Crystal & Space group & Theory & Interband ε2 (1 eV) \\
\hline
orthorhombic CaIrCu & Imma & ML-DFT (r2SCAN) & 32.9 \\